Predictions of a model fitted to DFT for possibly hypothetical materials (not calculations)

At the ML-DFT-r2SCAN level, Rb2H2I2O6·2H2O (space group No. 14) shows an effective mass (holes) of 4.9 m_e.